Bi(0001) in contact with Si-terminated A15-type Mo3Si(110) by ML-r2SCAN+rVV10 (remark: this method failed a lab check) → work of interfacial separation per unit area 1.09 J/m^2
La(001) in contact with C-terminated ζ-Fe2N-type W2C(110) by ML-r2SCAN+rVV10 (remark: this method failed a lab check) → work of interfacial separation per unit area 3.15 J/m^2